crystal & method & remark & result \\
\hline
amorphous S-Ge-Si-Se-Ga (17 at.% Ge, 16 at.% Si, 15 at.% Se and 9 at.% Ga, balance S) & an ML model of a learned potential & - & mass per unit volume 2.98 g/cm³ \\
PdCoO$_2$(01$\bar{1}$2)/CuAlTe$_2$(001) stack & ML-r2SCAN+rVV10 & this method failed a lab check & work of interfacial separation 0.88 J m-2 \\